Estimates for ideal, clean interfaces

[ML-predicted r²SCAN+rVV10] L12-ordered CuAu3 (111) covered by tetragonal TiSb2 (112): work of separation per unit area = 1.95 J/m^2
[ML-predicted r²SCAN+rVV10] rhombohedral KYS2 (0001) covered by rhombohedral Bi2Se3 (0001): work of separation per unit area = 0.27 J/m^2
[ML-predicted r²SCAN+rVV10] hexagonal WS2 (0001) covered by tetragonal SmSF (001): work of separation per unit area = 0.25 J/m^2
[ML-predicted r²SCAN+rVV10] orthorhombic Ba2PdF6 (100) covered by tetragonal Ba2CaWO6 (110): work of separation per unit area = 1.28 J/m^2
[ML-predicted r²SCAN+rVV10] cubic TbHg (100) covered by orthorhombic Y3Ge4 (001): work of separation per unit area = 2.34 J/m^2
[ML-predicted r²SCAN+rVV10] trigonal MgCl2 (0001) covered by cubic ZrMo2 (100) (remark: this method failed a lab check: work of separation): work of separation per unit area = 0.47 J/m^2
[ML-predicted r²SCAN+rVV10] cubic ScS (100) covered by tetragonal Ta5Si3 (211): work of separation per unit area = 1.68 J/m^2
[ML-predicted r²SCAN+rVV10] Fd-3m Ti2C(111) on Pm-3m Ti3AlN(111): work of separation per unit area = 5.8 J/m^2
[ML-predicted r²SCAN+rVV10] Fd-3m ScNi2(100) on Fm-3m HfC(100): work of separation per unit area = 3.56 J/m^2
[ML-predicted r²SCAN+rVV10] CuZn (110) deposited on Y2O3 (110) (bixbyite type) (remark: this method failed a lab check: a work of adhesion's change between two substrates): interface separation energy = 1.07 J/m^2
[ML-predicted r²SCAN+rVV10] cubic Cs2GeF6 (111) covered by rhombohedral MoB2 (10-14) (remark: this method failed a lab check: work of separation): work of separation per unit area = 0.53 J/m^2
[ML-predicted r²SCAN+rVV10] Fm-3m MgS(100) on P4/mmm K2PtCl4(001): work of separation per unit area = 0.13 J/m^2
[ML-predicted r²SCAN+rVV10] La (001) deposited on Al-terminated AlB2 (0001) (aluminium diboride type) (remark: this method has passed no lab check, and failed one on pairs that react): interface separation energy = 2.07 J/m^2
[ML-predicted r²SCAN+rVV10] rock-salt NiO (100) covered by hexagonal Pt2B (0001) (remark: this method failed a lab check: work of separation): work of separation per unit area = 1.46 J/m^2
[ML-predicted r²SCAN+rVV10] FeB-type ZrGe (010) covered by W5Si3-type V5Si3 (101): work of separation per unit area = 3.21 J/m^2
[ML-predicted r²SCAN+rVV10] R-3m PtTe(0001) on Pm-3m NdZn(111): work of separation per unit area = 1.99 J/m^2